Estimates, from a fitted model

Columns: ML-estimated volume per atom [Å³]; ML-estimated Debye temperature Θ_D [kelvin]; ML-estimated enthalpy of formation from the elements [eV atom⁻¹]; ML-estimated bulk modulus [GPa]; ML-estimated highest zone-centre phonon frequency [wavenumbers]
N3 Ta1 Ti1 Zr1 is 10.8 598 -1.64 290 600
SiRh2 is 13.1 373 -0.72 226 383
Mg0.8Ga0.2B2 is 9.6 937 -0.21 142 821
Cs3 In7 S12 is 28 187 -0.98 25.8 371
Ga2 Gd2 In1 is 23 240 -0.68 67 213
Br2 Cu2 P8 Te3 is 25 219 -0.17 28.4 466
Mo6 Se8 Yb1 is 21 227 -0.77 65 307
La5.76Pr0.24Mg23C is 26 284 -0.16 42.8 342
As2 Ca1 Ni1 O7 is 12.3 435 -1.90 85 949
Bi1 Er1 Ge2 is 24 213 -0.49 73 198
Fe2 Li3 O12 Sb3 is 10.7 549 -1.87 142 784
Al1 Ce3 I3 is 36 157 -1.21 30.5 233
orthorhombic AgTa0.2Nb0.8O3 (space group Pbcm) is 12.3 352 -2.10 141 831
Bi2 K2 O15 P4 Sr1 is 14.3 347 -2.38 51 1102
MgCuF5 is 11.7 424 -2.56 38.1 644
monoclinic B6 Br2 H18 P2 Re1 (space group C2/c) is 11.5 247 -0.21 13.2 2762
BiI0.45Br0.55 is 36 106 -0.42 19.6 141
Dy2Co3Ge5 (space group P4/mnc) is 16.2 359 -0.60 126 300
Br26 Cs8 Fe5 Sn3 is 34 131 -1.36 15.5 217
monoclinic Ag2 Ga2 O1 Se3 (space group C2) is 22 200 -0.70 53 525
H4 Ni1 Rb2 is 19.5 191 -0.24 13.3 1921
orthorhombic H12C4N2O3 (space group Pnma) is 8.2 368 -0.44 14.5 3330
Cs1 O3 Sb1 is 18.6 262 -1.84 47.6 743
Ba1 Cu2 is 25 175 -0.06 36.9 198
B5 Co1 Mn1 O10 is 8.4 856 -2.50 209 1243
Ru2 S9 Sm1 Sr3 is 22 273 -1.50 68 411
tetragonal Li1 Rb1 Se1 (space group P4/nmm) is 27 226 -1.38 23.9 347
K0.5NaAl0.285Ni0.2Sb0.015O2 is 14.0 393 -1.84 55 760
CaAu4Cd2 is 19.6 175 -0.43 96 188
Fe3Si0.85P0.15 is 11.5 459 -0.26 166 398
Ba1 K2 Ni1 O8 P2 is 14.0 412 -2.60 59 1114
Au3 Ca2 Eu5 F16 Sb5 is 18.4 206 -2.77 52 416